None of the values below was calculated or measured; each is a machine-learned estimate of what the named method would yield. Some random noise has been added.

Estimated segregation energy (dopant energy at the best interface site minus that inside the semiconductor) for one H atom in an interstitial position at the plane of contact between TaSi2 (CrSi2 type) and Ge(110) (remark: an idealized interface) (surrogate r2SCAN): about -1.5 eV.
Here the dopant segregation energy (best interface site relative to the semiconductor interior, negative if the interface is preferred) for the Mo3Ga (relaxed from COD 4003990)/Si(111) heterointerface hosting one Pd atom in an interstitial position (remark: an idealized interface) is given by surrogate r2SCAN as -2.0 eV.
If you need the interface segregation energy for the Ti2In5 (relaxed from COD 7222709)/Si(111) heterointerface hosting the Pt interstitial (remark: an idealized interface), surrogate r2SCAN gives -2.0 eV.
For B substituting for Ge in the interfacial region of amorphous Al2Si2O7/Ge(001) (remark: an idealized interface; a learned potential made the glass), the dopant segregation energy (best interface site relative to the semiconductor interior, negative if the interface is preferred) at the surrogate r2SCAN level of theory is -2.58 eV.
The surrogate r2SCAN number for the segregation energy of the As-on-Ge substitution at the interface of Pt2Ge on Ge(001) (remark: an idealized interface) is -0.9 eV.
Note that the surrogate r2SCAN segregation energy (negative when the best interface site is more stable than a site inside the semiconductor) for Ru at an interstitial site at the buried interface of Al (fcc)-covered Ge(111) (remark: an idealized interface) is about -3.73 eV.
Result for a single Zr interstitial sitting between the HfSi (FeB type) film and the Ge(110) surface (remark: an idealized interface), surrogate r2SCAN level, segregation energy (minimum dopant energy over interface sites minus its energy within the semiconductor): -2.6 eV.
For an interstitial F atom at the plane of contact between Ni2Ge (Co2Si type) and Ge(110) (remark: an idealized interface), the dopant segregation energy (best interface site relative to the semiconductor interior, negative if the interface is preferred) expected from surrogate r2SCAN is -0.79 eV.
The surrogate r2SCAN interface segregation energy (lowest-energy interface site minus semiconductor bulk site) for an extra Hf atom between lattice sites in the interfacial region of Ni2Si/Ge(111) (remark: an idealized interface) is -3.4 eV.
